Estimated by a model fitted to DFT

With ML-predicted HSE06 hybrid DFT, we obtain for a pair made of a C self-interstitial and Pd substituting for C (C_i–Pd_C) in 4H-silicon carbide a binding energy of the complex ((Pd_C-C_i)^{+1} formed from Pd_C^{0} + C_i^{+1}, energy cost of separating the pair) of 2.34 eV. With surrogate HSE06 hybrid DFT, we obtain for Mn on Hf's site next to interstitial O in HfO2 [Pca21] (remark: shallow levels aren't counted) an ε(0/+1) − E_v of 1.23 eV.